monoclinic NiTe8Zr4 (C2/m) | ML-r2SCAN meta-GGA | product of resistivity and mean free path 48.4 ×10⁻¹⁶ Ω m²
HfCrZr4 (F-43m) | ML-r2SCAN meta-GGA | product of resistivity and mean free path 22.1 ×10⁻¹⁶ Ω m²
tetragonal ordered Zr0.5Hf0.5Ir2Zn (P4/mmm) | ML-r2SCAN meta-GGA | product of resistivity and mean free path 45.2 ×10⁻¹⁶ Ω m²
orthorhombic Hf4IrMn3 (Pmmm) | ML-r2SCAN meta-GGA | product of resistivity and mean free path 14.2 ×10⁻¹⁶ Ω m²